Properties predicted by machine learning for materials that may not exist

Crystal	Symmetry	Functional	Estimated band gap [eV]
CsRb3InHf2ZrSbO12	P3m1	ML-PBE0	5.44
BaSc3(O2)4	Cmmm	ML-HSE06	0.44
Na3InGa2Ge3	Cc	ML-HSE06	0.43
CsRb2TlBr4	P2/m	ML-HSE06	4.66
MgBe3Br8	R-3m	ML-HSE06	5.64
CuNiB2Se2	Pbca	ML-HSE06 with spin-orbit coupling	0.13
Tl2Ag2BaZn3As4Se12	C2	ML-HSE06	1.91
Hf3Zn6B6SeO20	R-3	ML-HSE06	4.84
BaAl9Bi2Sb7Te	R3m	ML-HSE06	1.06
ordered CsGaTe0.5S1.5	Cm	ML-DD-RSH-CAM with spin-orbit coupling	4.16
Ca4OF11	P1	ML-HSE06	3.00
ZrNiGa	Pnma	ML-HSE06	0.00
Ca8Zn3P2	Cmmm	ML-HSE06	0.00
BaInGe2S6	C2/c	ML-HSE06	0.00
CoPO3Cl·3H2O	P-1	ML-HSE06	4.90
Cd2BaGe4B14N14	P1	ML-HSE06	1.01
MgAl4Te7	P21	ML-HSEsol	2.48
K4SiO4	P21/c	ML-HSE06	4.69
PbCu2SiS4	P21/m	ML-G0W0 from HSE06 with spin-orbit coupling	2.18
MgSe	P-62m	ML-GW (G0W0 from r²SCAN)	3.85
LaLuSe2	R-3m	ML-HSE06	0.00
Co6Si3Ag3Sn6As16Pb2	Cm	ML-G0W0 with spin-orbit coupling	0.29
BaSr2YNbO9	P21	ML-HSE06	4.38
Ac2H2TeS	P-3m1	ML-HSE06	2.80